CsLi<sub>2</sub>AcSb<sub>2</sub> (P-3m1) | ML-HSE06+D3 | estimated band-gap energy 1.15 eV
Y<sub>2</sub>RhIn<sub>4</sub>Sn<sub>2</sub> (I4/mmm) | ML-r2SCAN meta-GGA | estimated band-gap energy 0.00 eV
TiRh<sub>3</sub>/silicon(100) Schottky contact | ML-r2SCAN meta-GGA | interfacial energy per unit area (γ<sub>int</sub>) -1.00 J/m²
CaGaGeH (P3m1) | ML-r2SCAN+rVV10 | r2SCAN-BTE orientationally averaged lattice thermal conductivity at room temperature in the isotopically pure limit 6.5 W m-1 K-1